To the reader: each result here is what a machine-learned model estimates the named functional would give, not a calculation or measurement. Some random noise has been added.

If you need the binding energy (separated minus paired, all defects neutral) for a complex of the Re-on-Ti substitution and the V_Ti defect at nearest-neighbour separation in rutile TiO2, surrogate HSE06 gives 3.3 eV.
The value we adopt for the surrogate HSE06 pair binding strength (energy by which the neutral pair lies below its separate neutral constituents) of substitutional Ag on the Si site and an extra O atom between lattice sites in adjacent positions in the ZrSiO4 (I41/amd) lattice is 0.8 eV.
With exchange and correlation described by surrogate HSE06, the neutral binding energy (referenced to the two isolated neutral defects, positive if pairing is favoured) for the Sb-on-O substitution and interstitial H in adjacent positions in the litharge-type SnO lattice is 1.2 eV.
According to surrogate HSE06, the complex binding energy (sum of the two neutral formation energies minus that of the neutral pair) for the Au_i defect adjacent to the Cl_i defect in SnO equals about 0.6 eV.
Checked the surrogate HSE06 pair binding strength (energy by which the neutral pair lies below its separate neutral constituents) for H on the O sublattice in the first coordination shell of Ni at an interstitial site in Cu2O (Pn-3m) and got 1.3 eV.
For a defect pair in quartz-type GeO2 with one Ca atom in place of a host Ge atom next to the Ti_Ge substitutional defect (remark: all defects neutral), we find the surrogate HSE06 defect-defect binding energy to be about 0.24 eV.
Note that the surrogate HSE06 defect binding energy (pair and separate parts all uncharged, positive means bound) for an interstitial Hf atom as a nearest neighbour of vanadium at an interstitial site in BeO is about -0.3 eV.
For a single Ru interstitial immediately neighbouring substitutional Au on the Zr site in monoclinic ZrO2, surrogate HSE06 gives the defect-pair binding energy (all species neutral, positive for attraction) as 4.2 eV.
We consider the Se vacancy in ZnSe after capturing one Ag atom in an interstitial position, for which the surrogate HSE06 defect-pair binding energy (all species neutral, positive for attraction) is about 2.2 eV.
Surrogate HSE06 predicts the pairing energy (isolated neutral defects minus neutral pair, positive if bound) for one Li atom in an interstitial position and the Ti interstitial in adjacent positions in the zinc-blende BAs lattice to be 0.9 eV.
Going by surrogate HSE06, the pairing energy (isolated neutral defects minus neutral pair, positive if bound) for the nearest-neighbour configuration of substitutional B on the Y site and interstitial W in Y2O3 should be 3.3 eV.
Estimated complex binding energy (sum of the two neutral formation energies minus that of the neutral pair) for interstitial B paired with interstitial Na at nearest-neighbour distance in Si2N2O (surrogate HSE06): 1.2 eV.
For P on the Zn sublattice immediately neighbouring interstitial Hf in zinc-blende ZnS, the binding energy (separated minus paired, all defects neutral) at the surrogate HSE06 level of theory is 4.27 eV.
For a system consisting of the first-neighbour pair formed by one Fe atom in an interstitial position and substitutional As on the O site in β-Ga2O3, the surrogate HSE06 binding energy (separated minus paired, all defects neutral) is 1.8 eV.
Estimated binding energy for CdTe (F-43m) containing substitutional Sr on the Cd site and the O_Te substitutional defect as nearest neighbours (remark: all defects neutral) (surrogate HSE06): 1.3 eV.
